Wherever a method is named below, the value is a machine-learned estimate of what it would give, not a calculation or measurement. Some random noise has been added.

The ML-estimated HSE functional places the interstitial detachment energy (cost of moving the added interstitial far from the cluster, all species neutral) for the defect in Si made by adding the Na_i defect to a vacancy whose nearest neighbours include four P at 3.4 eV.
For the Nb (110)/MgF₂ (101) junction incorporating 8.5 atoms/nm² of P (remark: this method failed a lab check: a work of adhesion's change between two substrates), the ML-estimated r2SCAN+rVV10 interfacial work of separation (both surfaces relaxed, impurity retained by the one that binds it more strongly) is 0.39 J/m2.
Note on Cl on S's site next to interstitial Hf in zinc-blende ZnS (F-43m): pair binding energy for neutral pair from neutral constituents (isolated defects minus complex) with ML-estimated HSE is about 0.62 eV.
Going by ML-estimated r²SCAN, the interface segregation energy (referenced to the dopant inside the semiconductor, negative if the best interface site attracts it) for an extra Nb atom between lattice sites at an interface site in the RhSn₂/Si (111) stack (remark: an idealized interface) should be -2.0 eV.
The relaxed adhesion energy (work per area to split the interface, minimized over which surface keeps the impurity) obtained with ML-estimated r²SCAN for the Cu (111)/Mo₂N (001) interface after the addition of 0.15 ML of O (remark: not checked against measurements) is about 2.02 J/m2.
The solute segregation energy (energy with the dopant at its preferred interface site less that with it in the semiconductor) obtained with ML-estimated r²SCAN for the In_Si substitutional defect placed at the Hf₅Ge₃-on-Si (110) interface (remark: an idealized interface) is about -1.52 eV.
The ML-estimated HSE result for the complex binding energy for neutral pair from neutral constituents (energy released on pairing) of a missing Sc atom paired with Ru at the Sc position (v_Sc–Ru_Sc) in cubic scandium(III) oxide (#206) is 1.6 eV.
We report the ML-estimated HSE incremental binding energy (separate cluster and interstitial minus the combined complex, all neutral) for a single F interstitial added to the vacancy-dopant cluster Sn2V in diamond-cubic Ge (Fd-3m) as 1.68 eV.
The value we adopt for the ML-estimated HSE pairing energy for neutral pair from neutral constituents (positive if bound) of interstitial B next to interstitial Ta in zinc-blende GaP (F-43m) is about 2.1 eV.
What does ML-estimated HSE give for the binding energy E_b (neutral pair from neutral constituents, positive if bound) of the P-Pd pair (P_Ge–Pd_Si) in zinc-blende Si0.5Ge0.5 (an ordered alloy)? 1.88 eV.
[ML-estimated HSE] The E_bind (energy cost of separating the pair) for neutral defects for the C-Ru pair (CAs–RuIn) in CuAu-I ordered In0.5Ga0.5As (P-4m2, chemically ordered alloy) is about 0.17 eV.
For O at an interstitial site trapped by the vacancy-centred S4V cluster in diamond-cubic germanium, the sequential binding energy (energy with which the preformed neutral cluster holds one further neutral interstitial) at the ML-estimated HSE level of theory is 1.3 eV.
